## RhTe2 contact to 1L ZrS3
ML-r²SCAN+rVV10 results
unrelaxed work of adhesion: 0.28 J/m^2

## tetragonal Mg4Zr5 [I4/mmm, no. 139]
ML-r2SCAN results
heat of formation: 0.04 eV/atom

## Zr2OPd3Ge4 [P-4m2]
ML-r2SCAN results
bulk modulus: 146 GPa

## hexagonal MgSe [P63mc, no. 186], (10-14) face, from the bulk band edges
ML-HSE06 results
valence band maximum below the vacuum level: 6.82 eV

## AlB3N4(010) [Cm] [wurtzite (11-20)] with a cubic RbBr(110) overlayer
ML-r²SCAN+rVV10 with HSE06 band edges results
barrier height for holes going from RbBr to AlB3N4: -0.49 eV

## rhombohedral Ba3V2O8 [R-3m, no. 166], H(i) center
ML-r²SCAN with HSE06 band edges results
remark: further charges may be stable
(0/-1) acceptor level above the valence band: 4.68 eV

## orthorhombic perovskite KCaF3, Gd(Ca) center, in the growth regime where the defect forms most readily
ML-r²SCAN with HSE06 band edges results
remark: further charges may be stable
formation energy with the Fermi level at midgap: -2.51 eV

## monoclinic Na2AlCrSe4 [P2/m, no. 10]
ML-r2SCAN results
electron effective mass: 0.88 mₑ

## Cs2ThI6 [Fm-3m]
ML-r²SCAN+rVV10 results
electron effective mass: 3.6 mₑ

## tetragonal Mn2InPt [P4/mmm, no. 123]
ML-r2SCAN results
bulk modulus: 115 GPa

## Pb(001) on V-ended V3Si(111) (A15 structure)
ML-r²SCAN+rVV10 results
remark: this method failed a lab check
ideal work of separation: 2.09 J/m^2

## Rh3Au2In8 [Cmmm]
ML-r2SCAN results
heat of formation: -0.37 eV/atom